This document contains no calculations or measurements, only machine-learned estimates of what each named method would give. Some random noise has been added.

The pair stabilization energy (energy saved by combining two neutral defects into a neutral complex) obtained with ML-estimated HSE06 for the Ta-on-Ge substitution immediately neighbouring Ba on the Ge sublattice in germanium is about 2.7 eV.
Property: best-site segregation energy; system: S on a host lattice site sitting between the Ca film and the Si(001) surface (remark: an idealized interface); ML-estimated r2SCAN value: -4.4 eV.
In ML-estimated r2SCAN+rVV10, the work of adhesion (energy per area to part the interface into relaxed surfaces, leaving the impurity where the energy is lower) associated with the Cd(0001)/baddeleyite-type ZrO2(111) boundary decorated with 8.8e14 Ti atoms per square centimetre (remark: this method failed a lab check: a work of adhesion's change between two substrates) is 2.31 J/m².
The table lists the ML-estimated HSE06 binding energy (separated minus paired, all defects neutral) for a single Na atom replacing Ti adjacent to a single S atom replacing O in anatase TiO2 as 0.9 eV.
Property: pair dissociation energy (energy needed to split the neutral pair into isolated neutral defects); system: the first-neighbour pair formed by the Bi-on-Si substitution and the As-on-O substitution in orthorhombic Si2N2O; ML-estimated HSE06 value: 5.0 eV.
Note on the complex formed when one Cr atom in an interstitial position joins a single B3V defect in Ge: capture energy (drop in energy on adding one neutral interstitial to the neutral cluster) with ML-estimated HSE06 is 4.0 eV.
At the ML-estimated HSE06 level, the neutral complex binding energy for the nearest-neighbour configuration of one N atom in an interstitial position and P on the Si sublattice in SiGe, ordered as zinc blende (the real alloy is random) is about 0.84 eV.
System: an extra Fe atom between lattice sites immediately neighbouring an interstitial Al atom in Ge; functional: ML-estimated HSE06; pairing energy (isolated neutral defects minus neutral pair, positive if bound): about 1.64 eV.
Based on ML-estimated HSE06, the neutral complex binding energy for La occupying one Ge site as a nearest neighbour of one C atom in an interstitial position in Ge is estimated at about 2.2 eV.
Going by ML-estimated HSE06, the pair dissociation energy (energy needed to split the neutral pair into isolated neutral defects) for one F atom in an interstitial position as a nearest neighbour of a single H atom replacing Ge in SiGe, ordered as zinc blende (the real alloy is random) should be 2.5 eV.
